Furthermore, SrPd₄.₇Li₀.₃ intermetallic exhibits an ML-estimated elastic modulus E of 135 GPa.
In the cerium calcium copper antimonide Ce₂Ca₃Cu₉Sb₇, ML-estimated Young's modulus is 94 GPa.
Panel (b): ZrN₀.₃As₀.₇, room-temperature ML-estimated elastic modulus E 154 gigapascals.
For Ge₂Ir: ML-estimated Young modulus ≈ 300 GPa
Quick answer: the barium praseodymium silicide BaPrSi has a room-temperature ML-estimated elastic modulus of 59 GPa.
At ambient conditions the ML-estimated Young's modulus of Sm₂SrSb₂O₇ is 90 GPa.
Q: What is the ML-estimated Young's modulus E of Ag₂Se₀.₉₇S₀.₀₃?
A: 34.5 GPa.